Estimated by a model fitted to DFT

## tetragonal SrTiO₃ [I4/mcm, #140], Cuᵢ–Clᵢ center
surrogate HSE results
binding energy of the complex (energy released on pairing) for Clᵢ⁰ + Cuᵢ⁺¹ ⇌ (Clᵢ-Cuᵢ)⁺¹: 0.17 eV

## magnesium oxide (MgO), Liᵢ–N_O center
ML-HSE results
binding energy of the complex (energy released on pairing) for Fermi level in the middle of the gap: 0.75 eV

## zinc-blende SiGe, Sn_Ge–Be_Si center, alloy in an ordered configuration
ML-HSE results
binding energy of the complex (energy released on pairing) for Fermi level in the middle of the gap: 0.03 eV

## rutile TiO₂, Si_Ti–Ag_Ti center
ML-estimated HSE results
binding energy of the complex (energy released on pairing) for Ag_Ti⁰ + Si_Ti⁺¹ ⇌ (Ag_Ti-Si_Ti)⁺¹: 0.51 eV

## β-Ga2O3 [C2/m], K on Ga's site next to interstitial Ni
ML-HSE results
binding energy of the complex (energy released on pairing) for K_Ga⁻¹ + Niᵢ⁺² ⇌ (K_Ga-Niᵢ)⁺¹: 1.53 eV

## hexagonal La₂O₃ [P3̄m1, #164], Hᵢ–P_La center
ML-HSE results
binding energy of the complex (energy released on pairing) for P_La⁺² + Hᵢ⁺¹ ⇌ (P_La-Hᵢ)⁺³: 0.58 eV

## Si, Br_Si–B_Si center
ML-estimated HSE results
binding energy of the complex (energy released on pairing) for neutral defects: 1.59 eV

## β-Si3N4 [P63/m], Ti on Si's site next to interstitial Be
estimated HSE results
binding energy of the complex (energy released on pairing) for neutral defects: 1.74 eV

## HfZrO4 [Pc], W on Hf's site next to interstitial Fe, an ordered alloy
surrogate HSE results
binding energy of the complex (energy released on pairing) for Fermi level at the host's own trapped hole's level: -0.79 eV

## monoclinic HfO₂ [P2₁/c, #14], Ta_Hf–As_Hf center
estimated HSE results
binding energy of the complex (energy released on pairing) for Fermi level at the conduction band minimum: -0.11 eV

## aluminum nitride (AlN), interstitial vanadium atom adjacent to a Zr substitutional on Al
ML-estimated HSE results
binding energy of the complex (energy released on pairing) for Zr_Al⁺¹ + vanadiumᵢ⁺² ⇌ (Zr_Al-vanadiumᵢ)⁺³: -0.84 eV

## diamond-cubic Ge [Fd-3m], P on Ge's site next to S on Ge's site
estimated HSE results
binding energy of the complex (energy released on pairing) for P_Ge⁺¹ + S_Ge⁰ + 2 e⁻ ⇌ (P_Ge-S_Ge)⁻¹: 0.94 eV

## 4H-SiC [P63mc], Mg on C's site next to interstitial O
estimated HSE results
binding energy of the complex (energy released on pairing) for Mg_C⁻¹ + Oᵢ⁰ ⇌ (Mg_C-Oᵢ)⁻¹: 1.53 eV

## rhombohedral LaAlO3 [R-3c], N on O's site next to Na on La's site
ML-estimated HSE results
binding energy of the complex (energy released on pairing) for neutral defects: 1.78 eV

## wurtzite GaN [P63mc], O on N's site next to interstitial C
ML-HSE results
binding energy of the complex (energy released on pairing) for neutral defects: 1.45 eV

## zinc-blende InP [F-43m], O on P's site next to a vacancy of P
ML-HSE results
binding energy of the complex (energy released on pairing) for neutral defects: 1.03 eV

## bixbyite In₂O₃, Si_In–Ag_In center
ML-HSE results
binding energy of the complex (energy released on pairing) for neutral defects: 2.38 eV

## sinoite (Si₂N₂O), Cᵢ–Mn_Si center
ML-estimated HSE results
binding energy of the complex (energy released on pairing) for Mn_Si⁰ + Cᵢ⁺¹ ⇌ (Mn_Si-Cᵢ)⁺¹: 1.52 eV

## InGaZnO4 [P2/m], Sn on In's site next to Ti on In's site, an ordered alloy
surrogate HSE results
binding energy of the complex (energy released on pairing) for Fermi level at the valence band maximum: -0.31 eV

## alpha-BeO, B_Be–As_Be center
estimated HSE results
binding energy of the complex (energy released on pairing) for As_Be⁺² + B_Be⁺¹ ⇌ (As_Be-B_Be)⁺³: -1.19 eV

## α-Al₂O₃, interstitial vanadium atom adjacent to a Mn substitutional on Al
estimated HSE results
binding energy of the complex (energy released on pairing) for Mn_Al⁻¹ + vanadiumᵢ⁺² ⇌ (Mn_Al-vanadiumᵢ)⁺¹: 1.84 eV

## wurtzite ZnO [P63mc], P on O's site next to Ti on Zn's site
ML-HSE results
binding energy of the complex (energy released on pairing) for P_O⁻¹ + Ti_Zn⁺² ⇌ (P_O-Ti_Zn)⁺¹: 1.48 eV

## zinc-blende ZnS [F-43m], F on S's site next to interstitial N
ML-estimated HSE results
binding energy of the complex (energy released on pairing) for neutral defects: 3.35 eV

## cuprite Cu₂O, Sn_Cu–As_Cu center
estimated HSE results
binding energy of the complex (energy released on pairing) for As_Cu⁰ + Sn_Cu⁻¹ ⇌ (As_Cu-Sn_Cu)⁻¹: 0.29 eV

## alpha-quartz GeO2 [P3121], Si on Ge's site next to interstitial Cl
ML-predicted HSE results
binding energy of the complex (energy released on pairing) for neutral defects: 0.21 eV

## 2H-WSe₂, Coᵢ–Nb_W center
estimated HSE results
binding energy of the complex (energy released on pairing) for Fermi level at the valence band maximum: 0.5 eV

## rutile SnO₂ [P4₂/mnm, #136], Crᵢ–Va_O center
ML-estimated HSE results
binding energy of the complex (energy released on pairing) for Va_O⁺² + Crᵢ⁺¹ ⇌ (Va_O-Crᵢ)⁺³: 0.1 eV

## α-quartz SiO2 [P3221], Ba on Si's site next to P on Si's site
ML-estimated HSE results
binding energy of the complex (energy released on pairing) for Ba_Si⁺¹ + P_Si⁺¹ ⇌ (Ba_Si-P_Si)⁺²: 0.57 eV

## CuAu-I ordered InGaAs2 [P-4m2], Cu on Ga's site next to a vacancy of As, an ordered alloy
ML-HSE results
binding energy of the complex (energy released on pairing) for Fermi level at the conduction band minimum: 1.07 eV

## gallium arsenide (GaAs), Zn_Ga–Ag_Ga center
ML-HSE results
binding energy of the complex (energy released on pairing) for Fermi level at the valence band maximum: 0.17 eV

## hafnon (HfSiO₄), Sn_Si–C_Hf center
ML-HSE results
binding energy of the complex (energy released on pairing) for C_Hf⁺¹ + Sn_Si⁰ ⇌ (C_Hf-Sn_Si)⁺¹: 1.08 eV

## monoclinic ZrO₂, Va_Zr–C_O center
ML-HSE results
binding energy of the complex (energy released on pairing) for C_O⁺² + Va_Zr⁻⁴ ⇌ (C_O-Va_Zr)⁻²: 3.85 eV